The numbers that follow are not calculations or measurements: all are machine-learned estimates of what the specified method would give. Some random noise has been added.

[ML-HSE06] The neutral-interstitial binding energy for the Sn2V cluster in Si after capturing the Cu interstitial is 2.9 eV.
If you need the work of separation after relaxation for Mo(110)/X1 oxyorthosilicate-type La2SiO5(100) with 0.60 ML of S between film and substrate (remark: not checked against measurements), ML-r2SCAN gives 0.2 J/m².
Within ML-r2SCAN, the bulk-to-interface transfer energy (dopant energy at the best interface site minus that in the semiconductor) for the Ca5Ge3/SiGe(110) interface with Al at a site normally held by Si (remark: an idealized interface) comes to about -0.97 eV.
The ML-HSE06 prediction for the pair stabilization energy (energy saved by combining two neutral defects into a neutral complex) of the O vacancy adjacent to substitutional As on the O site in β-Ga2O3 is 0.6 eV.
Next is an interface holding 12.4 atoms of B per square nanometre between Ni(001) and rock salt-type TiN(001) (remark: not checked against measurements), where ML-r2SCAN puts the work of separation after relaxation at 2.4 J/m².
The value we adopt for the ML-HSE06 neutral binding energy (referenced to the two isolated neutral defects, positive if pairing is favoured) of BAs (F-43m) containing the Si-on-As substitution and an extra C atom between lattice sites as nearest neighbours is 1.9 eV.
In this work, the interface segregation energy (lowest-energy interface site minus semiconductor bulk site) for the Mn_i defect where SrSi (relaxed from COD 1538529) meets Ge(001) (remark: an idealized interface) at the ML-r2SCAN level is -2.0 eV.
For reference, the ML-r2SCAN bulk-to-interface transfer energy (dopant energy at the best interface site minus that in the semiconductor) for P at a site normally held by Si located at the Si(001)/VGe2 boundary (remark: an idealized interface) is -1.0 eV.
Estimated relaxed interfacial work of separation for a layer of Au(001) on a substrate of MnP-type IrSi(011) with Ti at 2/3 monolayer coverage sandwiched between them (remark: this method has passed no lab check, and failed one on pairs that react) (ML-r2SCAN+rVV10): 4.2 J/m².
The ML-HSE06 result for the total binding energy (fully separated minus clustered, neutral charge states throughout) of a single BiP3V defect in Si (Fd-3m) is about 6.9 eV.
The table lists the ML-HSE06 binding energy for the nearest-neighbour pair of substitutional Y on the B site and S at a site normally held by As in zinc-blende BAs (remark: all defects neutral) as 1.82 eV.
Note that the ML-r2SCAN relaxed work of separation (impurity left on the energetically preferred surface) for Ag(111) in contact with Al-ended 211 MAX-type Ti2AlC(0001) across an interface containing 3.1 atoms/nm² of Ti (remark: not checked against measurements) is about 2.31 J/m2.
Our ML-r2SCAN estimate of the interfacial dopant segregation energy for a single B interstitial at an interface site in the PtSi/Ge(111) stack (remark: an idealized interface) is -3.0 eV.
Note that the ML-HSE06 association energy (energy released on pairing, with all species neutral) for interstitial Co directly beside the F_N substitutional defect in GaN (P63mc) is about 1.8 eV.
For a system consisting of an extra Mo atom between lattice sites at the interface of Si(111) with an overlayer of Bi (remark: an idealized interface), the ML-r2SCAN interfacial dopant segregation energy is -0.8 eV.
The predicted neutral-state binding energy for the first-neighbour pair formed by interstitial Ta and the Pt_Zn substitutional defect in ZnO (P63mc), using ML-HSE06, is 4.5 eV.
For a substitutional Ga atom placed at the La3In (relaxed from COD 1538828)-on-Si(001) interface (remark: an idealized interface), the interfacial dopant segregation energy expected from ML-r2SCAN is -1.5 eV.
